# Neural-network predictions for known or invented materials (not calculations)

With ML-r2SCAN+rVV10, we obtain for Zn2SnP2Te [I-4m2] an effective mass of holes of 0.4 m_e.
Calculations on AlSb3Te6 [P21/m] with ML-r2SCAN+rVV10 yield an electron band mass of 0.4 m_e.
With ML-r2SCAN, we obtain for SrTaVO6 [P21/c] a predicted energy gap of 3.3 eV.
With ML-r2SCAN, we obtain for C3 Hf1 Ti4 [Pm-3m] a ρ(300 K) of 34 micro-ohm cm.
With ML-r2SCAN+rVV10, we obtain for a-Ti₂₀.₅Bi₁₀.₁La₅.₄O₆₄.₁ (remark: a learned potential made the glass) a formation energy per atom (E_form) of -2.9 eV per atom.
With ML-r2SCAN, we obtain for Ga1 La5 Te8 [I-4] a static relative permittivity of 35.
With ML-r2SCAN, we obtain for K2 Pd1 S1(11-21) surface [P6₃/mmc] an ionization potential of 2.2 eV.
Calculations on an isolated Rh impurity in Sb [R-3m] with ML-r2SCAN+rVV10 yield an impurity solution energy relative to its pure element of 0.2 eV.
Calculations on a-N₀.₉Ge₀.₁O₂.₄₅ on a SiGe substrate with ML-r2SCAN with hybrid band edges (remark: a learned potential made the glass; this method failed a lab check) yield a band offset CBM(insulator) − CBM(semiconductor) of 2.2 eV.
With ML-r2SCAN+rVV10, we obtain for YIn3S6 [C2/m] a G of 25 GPa.
With ML-r2SCAN with HSE06 band edges, we obtain for Cr on Be's site in BeCdIn2Sn2P6 [Cc] (in the growth that favours it most) (remark: further charges may be stable) a defect formation energy E^f for a mid-gap Fermi level of 1.0 eV.
Calculations on the La₀.₅Bi₀.₅Al₀.₇₅Sc₀.₂₅O₃–LaSc₀.₂₅Al₀.₇₅O₃ heterointerface, pseudomorphic on Ca₀.₅Pb₀.₅SnO₃(001) with an ML model of a dielectric-dependent hybrid+SOC (remark: this method failed a lab check) yield a band offset CBM(second layer) − CBM(first layer) of 1.5 eV.
Calculations on a-Zr₁₂.₂Al₁₂.₂Si₈.₆B₂.₉O₆₄.₂ with ML-r2SCAN+rVV10 (remark: a learned potential made the glass) yield a ρ of 3.7 g/cm3.
Calculations on the (110) surface of YSr3O4 [Pm-3n] with ML-r2SCAN yield a ΔE_ads(NH₃) at the r²SCAN level of -1.0 eV.
With ML-r2SCAN, we obtain for InGaAs₂(001) contacted by ZrPd₃ an areal energy density of the interface of 1.0 J/m^2.
With ML-r2SCAN+rVV10, we obtain for As2 F12 Pd1 [P-1] (remark: without LO-TO splitting) a top zone-centre optical mode of 767 cm-1.
Calculations on ordered Cd₀.₅Zn₀.₅Sb₀.₅As₀.₅ [Pca2₁] with ML-r2SCAN, without spin-orbit coupling, averaged at 300 K, over all directions yield a mean hole effective mass mh* of 0.32 m_e.
Calculations on As1 Ga4 Hf1 [C2/m] with ML-r2SCAN yield a G of 44 GPa.
With ML-r2SCAN+rVV10, we obtain for amorphous Zn62Pt23Sn15 oxide (remark: a learned potential made the glass) a Young's modulus of 98 GPa.
Calculations on ordered InAs₀.₈₇₅P₀.₁₂₅ [F-43m] with ML-r2SCAN yield a static relative permittivity of 16.
With ML-r2SCAN+rVV10, we obtain for amorphous indium-germanium-antimony-tellurium (14 at.% In, 15 at.% Ge, 18 at.% Sb and 53 at.% Te) (remark: a learned potential made the glass) a formation energy per atom (E_form) of -0.1 eV per atom.
With ML-r2SCAN+rVV10 with HSE06 band edges, we obtain for the fluorite CaF₂(111)/trigonal GeO₂(10-10) interface a band offset VBM(film) − VBM(substrate) of -1.0 eV.
Calculations on Cu1 Ge3 Y3(1 2 1) surface [Imm2] with ML-r2SCAN yield a surface formation energy of 1.1 J/m^2.
Calculations on amorphous Fe55B37Ta8 with ML-r2SCAN (remark: a learned potential made the glass; the modulus is about 15% above a fully relaxed glass's) yield a Young's modulus of 220 GPa.